## a-Ti₀.₆₂Ta₀.₂₈Sr₀.₁O₂.₀₄
ML-r2SCAN+rVV10 results
remark: a learned potential made the glass
density: 5.32 g/cm³

## a-As₄₉Ga₂₃Se₁₁Te₁₇
ML-r2SCAN+rVV10 results
remark: a learned potential made the glass
density: 5.04 g/cm³

## a-Si₀.₆₃Al₀.₃Zr₀.₀₇O₁.₈₅
ML-r2SCAN+rVV10 results
remark: a learned potential made the glass
density: 2.59 g/cm³

## a-Hf₀.₈₂Sc₀.₁₄Si₀.₀₄O₁.₉₃
ML-r2SCAN+rVV10 results
remark: a learned potential made the glass
density: 8.56 g/cm³

## a-Al₂₂Se₂Te₇₆
ML-r2SCAN+rVV10 results
remark: a learned potential made the glass
density: 5.12 g/cm³

## Zr₀.₅Ni₀.₅ amorphous alloy
ML-r²SCAN results
remark: a learned potential made the glass
density: 7.49 g/cm³

## amorphous B53Si47 oxynitride with 23% N
ML-r2SCAN+rVV10 results
remark: a learned potential made the glass
density: 2.12 g/cm³

## a-As₆₇Ge₁₆S₁₇
ML-r2SCAN+rVV10 results
remark: a learned potential made the glass
density: 4.39 g/cm³

## B₉Fe₆₉Nb₁₆Si₆ amorphous alloy
ML-r²SCAN results
remark: a learned potential made the glass
density: 7.57 g/cm³

## amorphous Mg89Ba11 oxide
ML-r2SCAN+rVV10 results
remark: a learned potential made the glass
density: 3.40 g/cm³

## a-Ca₀.₄₈Al₀.₃₁Sc₀.₂₁O₁.₂₆
ML-r2SCAN+rVV10 results
remark: a learned potential made the glass
density: 3.12 g/cm³

## B₁₇Zr₈₃ amorphous alloy
ML-r²SCAN results
remark: a learned potential made the glass
density: 6.34 g/cm³